Neural-network predictions

At the ML-r²SCAN+rVV10 level, Cu2FeSnTe4 [I-42m] shows an elastic shear modulus of 20.8 GPa.
At the ML-r²SCAN level, In<sub>13</sub>LiNi<sub>6</sub> [I-4m2, #119] shows an elastic shear modulus of 40.1 GPa.
According to ML-r²SCAN, Ba2AuSi3 [Fddd] has a formation energy from the elements of -0.67 eV atom⁻¹.
According to ML-r²SCAN, BHf<sub>4</sub>N<sub>3</sub> [F222, #22] has a predicted E<sub>g</sub> of 0.00 eV.